* cubic KCl(100)/monoclinic In2Ge2O7(010) junction: ML-r2SCAN+rVV10 (remark: this method failed a lab check) W_sep 0.73 J/m^2
* bcc Na(110)/orthorhombic Ag2O3(110) junction: ML-r2SCAN+rVV10 (remark: this method failed a lab check) W_sep 4.52 J/m^2
* cubic Nb3Ge(110)/L21 Co2FeAl(111) junction, coincidence cell 2: ML-r2SCAN+rVV10 (remark: this method failed a lab check) W_sep 5.48 J/m^2
* fcc Pt(111)/rhombohedral KErS2(0001) junction: ML-r2SCAN+rVV10 (remark: this method failed a lab check) W_sep 0.57 J/m^2
* hexagonal Sr(0001)/cubic Mg2Ge(111) junction: ML-r2SCAN+rVV10 (remark: this method failed a lab check) W_sep 0.87 J/m^2
* tetragonal Sn(100)/cubic Ag3PO4(110) junction: ML-r2SCAN+rVV10 (remark: this method failed a lab check) W_sep 1.23 J/m^2
* R3c BiAlO3(11-20) on P63/mmc Al5C3N(0001): ML-r2SCAN+rVV10 (remark: this method failed a lab check) W_sep 1.36 J/m^2
* tetragonal Ta2B(001)/cubic InAs(100) junction, coincidence cell 2: ML-r2SCAN+rVV10 (remark: this method failed a lab check) W_sep 3.39 J/m^2
* orthorhombic HfSi(210)/tetragonal BaMoO4(001) junction: ML-r2SCAN+rVV10 (remark: this method failed a lab check) W_sep 1.13 J/m^2
* zircon-type HfSiO4(110)/kesterite Cu2ZnSnS4(100) junction: ML-r2SCAN+rVV10 (remark: this method failed a lab check) W_sep 0.50 J/m^2
* orthorhombic BaPd(010)/tetragonal Cu2ZnGeSe4(001) junction: ML-r2SCAN+rVV10 (remark: this method failed a lab check) W_sep 1.37 J/m^2
* P21/c LaVO4(010) on Fd-3m La2Sn2O7(100): ML-r2SCAN+rVV10 (remark: this method failed a lab check) W_sep 1.39 J/m^2
* tetragonal InGaP2(112) [zincblende (110)]/tetragonal Ta2B(001) junction: ML-r2SCAN+rVV10 (remark: this method failed a lab check) W_sep 3.23 J/m^2
* Im-3m K(100) on I4/mmm Li2CN2(213): ML-r2SCAN+rVV10 (remark: this method failed a lab check) W_sep 0.18 J/m^2
* trigonal Nd2O2Se(01-11)/tetragonal SrS2(112) junction: ML-r2SCAN+rVV10 (remark: this method failed a lab check) W_sep 0.74 J/m^2
* CsCl-type LiTl(100)/cubic NaCl(100) junction: ML-r2SCAN+rVV10 (remark: this method failed a lab check) W_sep 0.33 J/m^2
* P3121 Te(10-10) on Imma ZnSi7(011): ML-r2SCAN+rVV10 (remark: this method failed a lab check) W_sep 1.27 J/m^2
* cubic SrMg(100)/cubic TiNiSn(100) junction: ML-r2SCAN+rVV10 (remark: this method failed a lab check) W_sep 2.19 J/m^2
* P-3m1 NiTe2(0001) on Fd-3m C(110), fit 4: ML-r2SCAN+rVV10 (remark: this method failed a lab check) W_sep 1.48 J/m^2
* P-4m2 AlGaAs2(112) [zincblende (110)] on P63/mmc Ru(10-10): ML-r2SCAN+rVV10 (remark: this method failed a lab check) W_sep 3.05 J/m^2
* P-6m2 NbN(10-10) on R-3c Ba3W2O9(01-12): ML-r2SCAN+rVV10 (remark: this method failed a lab check) W_sep 0.62 J/m^2
* α-Ge3N4(10-10)/cubic BaSnO3(100) junction: ML-r2SCAN+rVV10 (remark: this method failed a lab check) W_sep 1.99 J/m^2
* bcc Ta(100)/tetragonal Ba2SnO4(001) junction: ML-r2SCAN+rVV10 (remark: this method failed a lab check) W_sep 1.26 J/m^2
* cubic AcH2(110)/tetragonal Bi2OS2(001) junction, coincidence cell 2: ML-r2SCAN+rVV10 (remark: this method failed a lab check) W_sep 1.40 J/m^2